Surrogate-model predictions

{"compound": "CaF2 (110) [Fm-3m]/CdP2 (100) [Pna21] interface", "method": "ML-r²SCAN+rVV10", "work of separation [J/m²]": 0.5}
{"compound": "NiSi2 (110) [Fm-3m]/YGe3 (010) [Cmcm] interface", "method": "ML-r²SCAN+rVV10", "work of separation [J/m²]": 2.41}
{"compound": "TaN (11-20) [P-62m]/Ti3InN (100) [Pm-3m] interface", "method": "ML-r²SCAN+rVV10", "work of separation [J/m²]": 4.62}
{"compound": "Nb (110) [Im-3m]/La4Ti3O12 (0001) [R-3] interface", "method": "ML-r²SCAN+rVV10", "remark": "this method failed a lab check: work of separation", "work of separation [J/m²]": 1.51}
{"compound": "Ga7Te10 (01-12) [R32]/CuAlO2 (11-20) [R-3m] interface", "method": "ML-r²SCAN+rVV10", "work of separation [J/m²]": 0.64}
{"compound": "Fe (110) coating on B-terminated VB2 (0001)", "method": "ML-r²SCAN+rVV10", "remark": "this method has passed no lab check, and failed one on pairs that react", "work of separation [J/m²]": 5.06}
{"compound": "InN (11-20) [P63mc]/TiNiSn (100) [F-43m] interface", "method": "ML-r²SCAN+rVV10", "work of separation [J/m²]": 3.03}
{"compound": "Cr (110) coating on MgSiN2 (100)", "method": "ML-r²SCAN+rVV10", "remark": "this method failed its lab check", "work of separation [J/m²]": 2.87}